Estimated by a model fitted to DFT

formula; space group; case; method; remark; result
GaAs; -; Sn_Ga-Li_Ga associate; ML-estimated HSE06; shallow levels aren't counted; trap depth Ec − Et (-/0) 1.3 eV
alpha-quartz SiO2; -; Li_i-Fe_i associate; surrogate HSE06; shallow levels aren't counted; trap depth Ec − Et (-/+) 1.35 eV
HfO2; Pca21; N on O's site next to interstitial Li; ML-estimated HSE06; shallow levels aren't counted; trap depth Ec − Et (2-/0) 0.39 eV
HfZrO4; Pc, monoclinic; F_i-Y_Hf associate, an ordered alloy; ML-HSE06; shallow levels aren't counted; trap depth Ec − Et (-/0) 4.33 eV
diamond cubic Si; Fd-3m; Pd on Si's site next to Sb on Si's site; surrogate HSE06; shallow levels aren't counted; trap depth Ec − Et (0/+) 0.62 eV
AlN; -; O_i-Co_i associate; ML-HSE06; shallow levels aren't counted; trap depth Ec − Et (-/0) 2.63 eV
Si2N2O; Cmc21; Ba on Si's site next to F on O's site; surrogate HSE06; shallow levels aren't counted; trap depth Ec − Et (0/+) 5.26 eV
α-Al2O3; R-3c, rhombohedral; C_i-Mo_Al associate; surrogate HSE06; shallow levels aren't counted; trap depth Ec − Et (-/0) 3.36 eV
rutile GeO2; P4_2/mnm, tetragonal; F_i-Cl_i associate; estimated HSE06; shallow levels aren't counted; trap depth Ec − Et (+/2+) 3.39 eV
ZnO; -; Li_i-V_O associate; ML-predicted HSE06; shallow levels aren't counted; trap depth Ec − Et (+/3+) 1.39 eV
C; Fd-3m; P on C's site next to interstitial N; estimated HSE06; shallow levels aren't counted; trap depth Ec − Et (-/0) 0.2 eV
cubic CaF2; -; V_Ca-O_F associate; ML-HSE06; shallow levels aren't counted; trap depth Ec − Et (3-/2-) 3.98 eV
3C-SiC; F-43m; P on Si's site next to interstitial F; ML-estimated HSE06; shallow levels aren't counted; trap depth Ec − Et (0/2+) 1.8 eV